Properties predicted by machine learning (not calculations):

Calculations on ZrSe2 monolayer/Ag(110) with ML-r²SCAN+rVV10 yield an unrelaxed work of separation W_sep of 0.9 J/m2.
Calculations on a-As21Ge7Si3Se69 with ML-r2SCAN (remark: a learned potential made the glass) yield a zero-frequency dielectric constant of 9.
With ML-r²SCAN+rVV10, we obtain for orthorhombic Ba1 Na1 Si1 [#63] an estimated band-gap energy of 0.0 eV.
Calculations on BiMnS2I [C2/m] with ML-r²SCAN+rVV10 and PBEsol+U yield a high-frequency dielectric constant of 9.
With ML-r2SCAN, we obtain for the (211) surface of LaTi3B [Pm-3m] a surface formation energy of 1.6 J/m2.
With ML-r²SCAN with HSE06 band edges, we obtain for cobalt substituting for indium in tetragonal ordered In0.5Ga0.5P [#115] (defect formation energy minimized over growth conditions) (remark: further charges may be stable) a formation energy with the Fermi level at midgap of 1.3 eV.
Calculations on the amorphous ZrO2–Ba3Lu interface with ML-r2SCAN (remark: a learned potential made the glass) yield an unrelaxed work of separation of 3.3 J/m2.
Calculations on monoclinic Cs1 Hf1 K1 S3 [#15] with ML-r²SCAN+rVV10 yield an effective mass (holes) of 1.3 m_0.
With ML-r²SCAN+rVV10, we obtain for Fr2OsBr6 [Fm-3m] an effective mass (holes) of 6 m_0.
With ML-r²SCAN with HSE06 band edges, we obtain for a gold vacancy in tetragonal Au1 F4 Ni1 [#140] (defect formation energy minimized over growth conditions) (remark: further charges may be stable) a formation energy with the Fermi level at midgap of 1.0 eV.
Calculations on triclinic In1 O1 P1 S3 [#1] with ML-r2SCAN yield a CBM effective mass of 0.6 m_0.
With ML-r2SCAN, we obtain for a (11-1)-oriented monoclinic Pt2 Sc2 Sn1 surface [#15] a surface formation energy of 1.3 J/m2.